Estimated by a model fitted to DFT

Q: What does surrogate r²SCAN+rVV10 give for the RuAl(110)/NaTaO3(001) interface (remark: this method failed a lab check: a work of adhesion's change between two substrates)?
A: The W_sep is 1.41 J/m2.

Task: estimate the surrogate r²SCAN+rVV10 result for a film of cubic ZrRu(100) on tetragonal Cs2HgO2(001) (remark: this method failed a lab check: work of separation).
Answer: W_sep 0.82 J/m2